CrY$_{4}$Ge$_{4}$(100) surface (space group Pnma) by ML-DFT (r2SCAN) -> surface energy 1.23 J/m²